ML estimates for known or invented materials (not calculations):

ML-r2SCAN meta-GGA run on a-SiO2/a-HfO2 (oxide layer: 75% Zr + 25% Nb) (remark: a learned potential made the glass; this method failed a lab check; the HfO2 is largely crystalline) finished: Vth shift = -0.09 V
ML-r2SCAN meta-GGA run on Ru8Sn7Nb4Mn7Sc7 in F-43m finished: heat of formation = -0.4 eV/atom
ML-HSE06 hybrid DFT run on NiGd2SiO6 in P21 finished: predicted Eg = 4.8 eV
ML-r2SCAN+rVV10 run on ScBi16PrAs6Te18 in P1 finished: bulk modulus B = 32 GPa
ML-r2SCAN meta-GGA run on Ga2Pd3Sc2 in C2/m finished: heat of formation = -0.8 eV/atom
ML-r2SCAN meta-GGA run on Bi2MgSe3O in P2/c finished: me* = 0.25 mₑ
ML-r2SCAN+rVV10 with HSE06 band edges run on P4/nmm BaHI(001) on R-3m TlErS2(0001) (remark: 4f levels left out) finished: VBM of BaHI relative to TlErS2 = -2.0 eV
ML-r2SCAN meta-GGA run on Rb2Cd3Se4O12 in P-1 finished: mh* = 8 mₑ
ML-HSE06 hybrid DFT run on Ag2MgSiSeS3 in Cm finished: electronic dielectric constant = 5.2
ML-HSE06 hybrid DFT run on BaHg6F12 in R-3m, (0001) surface, from the bulk band edges finished: ionization potential = 7.5 eV
ML-r2SCAN meta-GGA run on MnInBiSbPd7 in Amm2 finished: αV/3 at 300 K = 15 10⁻⁶/K
ML-r2SCAN+U run on OsMnTi4La5O19 in Ama2 finished: me* = 4 mₑ